BaCa3TiN4 in Cm, Cu on Ca's site / ML-HSE06 (remark: further charges may be stable) / (0/-1) defect level below the bottom of the conduction band: 1.7 eV